Estimated by a model fitted to DFT

C (space group Fd-3m), substitutional nitrogen on the carbon sublattice paired with interstitial iron / ML-estimated HSE06 (remark: shallow levels aren't counted) / +2/+1 ionization level above the VBM: 0.69 eV
theta-Al2O3, Cl interstitial with Sn on the Al sublattice as its nearest neighbour / ML-HSE06 (remark: shallow levels aren't counted) / ε(+2/+1) above the valence band maximum: 1.71 eV
rutile GeO2, nearest-neighbour configuration of the Al_Ge substitutional defect and the Ba_Ge substitutional defect / ML-HSE06 (remark: shallow levels aren't counted) / position of the -1/-2 level above the VBM: 1.83 eV
Si-I, Al_Si-V_Si complex / ML-HSE06 (remark: shallow levels aren't counted) / transition level above valence band (-1/-2): 1.08 eV
germanium, complex of a N atom occupying a Ge site and interstitial F / ML-HSE06 (remark: shallow levels aren't counted) / transition level above valence band (0/-2): 0.75 eV
4H-SiC (space group P63mc), complex of aluminum substituting for carbon and fluorine in place of one carbon atom / ML-estimated HSE06 (remark: shallow levels aren't counted) / location of ε(+1/0) above the valence band edge: 1.46 eV
rutile TiO2, Ga_Ti substitution next to a Si_Ti substitution / surrogate HSE06 (remark: shallow levels aren't counted) / energy of the 0/-1 transition above the valence band top: 0.46 eV
β-Ga2O3, Se occupying one O site and S on the O sublattice on neighbouring sites / ML-predicted HSE06 (remark: shallow levels aren't counted) / transition level above valence band (+4/+2): 0.96 eV
wurtzite ZnO (space group P63mc), complex of Si occupying one Zn site and substitutional C on the O site at nearest-neighbour separation / ML-estimated HSE06 (remark: shallow levels aren't counted) / position of the +1/0 level above the VBM: 2.51 eV
hafnon, HfSiO4, Fe on the Si site paired with Sb replacing a Si atom / ML-HSE06 (remark: shallow levels aren't counted) / transition level above valence band (+2/+1): 0.82 eV
rutile SnO2 (space group P42/mnm), Ca replacing a Sn atom next to a Fe atom at an interstitial site / ML-predicted HSE06 (remark: shallow levels aren't counted) / thermodynamic charge transition level (+1/0) from the valence band: 1.62 eV
GaAs, vanadium at an interstitial site neighboring Si at the As position / surrogate HSE06 hybrid DFT (remark: shallow levels aren't counted) / E(+1/0) - E$_{VBM}$: 0.75 eV